- Ca3TeO6 (R-3), interstitial H: ML-DFT-HSE06 (remark: further charges may be stable) (+/0) defect level below the bottom of the conduction band 1.21 eV
- monoclinic Sr₅Si₂N₆ (C2/m), Si self-interstitial (Siᵢ): ML-DD-RSH-CAM (remark: further charges may be stable) (+/0) defect level below the bottom of the conduction band 1.37 eV
- triclinic Sn₃Cu₆Zn₃Te₈S₄ (P-1), Mg-for-Cu substitution (Mg_Cu): ML-r²SCAN with HSE06 band edges (remark: further charges may be stable) (+/0) defect level below the bottom of the conduction band 0.03 eV
- rhombohedral SrCO₃ (R-3c), O self-interstitial (Oᵢ): ML-DFT-HSE06 (remark: further charges may be stable) (+/0) defect level below the bottom of the conduction band 6.10 eV
- orthorhombic ZnCdO₂ (Pna2₁), Br-for-O substitution (Br_O): ML-r²SCAN with HSE06 band edges (remark: further charges may be stable) (+/0) defect level below the bottom of the conduction band 0.03 eV
- cubic BeZn₃Te₄ (P-43m), Zn-on-Te antisite (Zn_Te): ML-r²SCAN+rVV10 with HSE06 band edges (remark: further charges may be stable) (+/0) defect level below the bottom of the conduction band 1.88 eV
- InGa3P4 (P-43m), P vacancy: ML-DFT-HSE06 (remark: further charges may be stable) (+/0) defect level below the bottom of the conduction band 0.94 eV
- tetragonal Au₂RbPO₄ (I-42d), F-for-O substitution (F_O): ML-DFT-HSE06 (remark: further charges may be stable) (+/0) defect level below the bottom of the conduction band 0.99 eV
- CsSr4YAs4 (Cc), Te on As's site: ML-r²SCAN+rVV10 with HSE06 band edges (remark: further charges may be stable) (+/0) defect level below the bottom of the conduction band 0.04 eV
- monoclinic Sb₂P₃Te₉ (P2₁/c), Sb vacancy (V_Sb): ML-DD-RSH-CAM (remark: further charges may be stable) (+/0) defect level below the bottom of the conduction band 1.00 eV
- rhombohedral CuYO₂ (R-3m), Zn-for-Cu substitution (Zn_Cu): ML-r²SCAN with HSE06 band edges (remark: further charges may be stable) (+/0) defect level below the bottom of the conduction band 1.49 eV
- monoclinic CdAg₂GeTe₂Se₂ (C2), Sb-for-Ge substitution (Sb_Ge): ML-r²SCAN+rVV10 with HSE06 band edges (remark: further charges may be stable) (+/0) defect level below the bottom of the conduction band 0.21 eV
- trigonal Sr₂BaO₃ (P-3m1), N-for-O substitution (N_O): ML-r²SCAN with HSE06 band edges (remark: further charges may be stable) (+/0) defect level below the bottom of the conduction band 2.92 eV
- orthorhombic Hg₂CdTe₃ (Fdd2), Te-on-Cd antisite (Te_Cd): ML-DFT-HSE06 (remark: further charges may be stable) (+/0) defect level below the bottom of the conduction band 0.26 eV
- rhombohedral KOF (R-3), F-on-O antisite (F_O): ML-DFT-HSE06 (remark: further charges may be stable) (+/0) defect level below the bottom of the conduction band 3.99 eV
- orthorhombic Cd₄OSe₃ (Pmm2), La-for-Cd substitution (La_Cd): ML-DFT-HSE06 (remark: further charges may be stable) (+/0) defect level below the bottom of the conduction band 0.00 eV
- orthorhombic ScCuSrSe₂S (Cmcm), La-for-Sr substitution (La_Sr): ML-r²SCAN with HSE06 band edges (remark: further charges may be stable) (+/0) defect level below the bottom of the conduction band 0.02 eV
- monoclinic BS₂ (P2₁/c), Cl-for-S substitution (Cl_S): ML-DFT-HSE06 (remark: further charges may be stable) (+/0) defect level below the bottom of the conduction band 2.31 eV
- Li8Ta2O9 (P-1), W on Ta's site: ML-DFT-HSE06 (remark: further charges may be stable) (+/0) defect level below the bottom of the conduction band 1.60 eV
- orthorhombic Sn₂MgO₅ (Cmcm), Al-for-Mg substitution (Al_Mg): ML-r²SCAN with HSE06 band edges (remark: further charges may be stable) (+/0) defect level below the bottom of the conduction band 0.02 eV
- monoclinic Sc₂BaSi₃O₁₀ (P2₁/m), Hf-for-Sc substitution (Hf_Sc): ML-DFT-HSE06 (remark: further charges may be stable) (+/0) defect level below the bottom of the conduction band 1.08 eV
- monoclinic TiHf₂S₆ (C2/m), Nb-for-Ti substitution (Nb_Ti): ML-r²SCAN+rVV10 with HSE06 band edges (remark: further charges may be stable) (+/0) defect level below the bottom of the conduction band 0.36 eV
- monoclinic Cd₃Te₂Se (Cc), In-for-Cd substitution (In_Cd): ML-r²SCAN+rVV10 with HSE06 band edges (remark: further charges may be stable) (+/0) defect level below the bottom of the conduction band 0.00 eV
- rhombohedral ScSb₃Te₆ (R-3m), Zr-for-Sc substitution (Zr_Sc): ML-DFT-HSE06 (remark: further charges may be stable) (+/0) defect level below the bottom of the conduction band 0.11 eV
- orthorhombic WLu₂O₆ (P2₁2₁2₁), C-for-O substitution (C_O): ML-r²SCAN with HSE06 band edges (remark: further charges may be stable) (+/0) defect level below the bottom of the conduction band 1.73 eV
- KNdTe2 (R-3m), interstitial K: ML-DD-RSH-CAM (remark: further charges may be stable; 4f levels left out) (+/0) defect level below the bottom of the conduction band 0.07 eV
- SrB2O4 (Pbcn), N on O's site: ML-r²SCAN with HSE06 band edges (remark: further charges may be stable) (+/0) defect level below the bottom of the conduction band 6.20 eV
- monoclinic Ga₂InAs₃ (Cc), Si-for-Ga substitution (Si_Ga): ML-DFT-HSE06 (remark: further charges may be stable) (+/0) defect level below the bottom of the conduction band 0.00 eV
- BiSbO4 (C2/c), Pb on Bi's site: ML-DFT-HSE06 (remark: further charges may be stable) (+/0) defect level below the bottom of the conduction band 3.45 eV
- CoGeTe (Pbca), F on Te's site: ML-r²SCAN with HSE06 band edges (remark: further charges may be stable) (+/0) defect level below the bottom of the conduction band 0.36 eV
- rhombohedral V₂Cu₃O₈ (R-3m), H in an interstitial position (Hᵢ): ML-DFT-HSE06 (remark: further charges may be stable) (+/0) defect level below the bottom of the conduction band 1.23 eV
- triclinic Be₂ThSr₄SiGeN₈ (P-1), N vacancy (V_N): ML-DFT-HSE06 (remark: further charges may be stable) (+/0) defect level below the bottom of the conduction band 0.39 eV